Estimates for ideal, clean interfaces

| Formula | Functional | Interfacial work of separation [J/m^2] |
|---|---|---|
| Pnma Sb2Se3(101) on R-3m Sr2NBr(10-14) | ML-predicted r²SCAN+rVV10 | 0.72 |